Estimates from a network trained on simulations for known or invented materials:

When VRuRh₆Ir (space group Cmmm, No. 65) is calculated with ML-r²SCAN, the formation energy from the elements is -0.18 eV atom⁻¹. We ran ML-r2SCAN+rVV10 on LiHgIn₃Sb₄ (space group P-43m, No. 215) and found that its formation energy from the elements is -0.21 eV atom⁻¹. We ran ML-r²SCAN on Sr₂Rh₃Sb₂ (space group C2/m, No. 12) and found that its formation energy from the elements is -0.65 eV atom⁻¹. When Sr10Ta4GeO21 (space group P321) is calculated with ML-HSEsol, the formation energy from the elements is -3.03 eV atom⁻¹.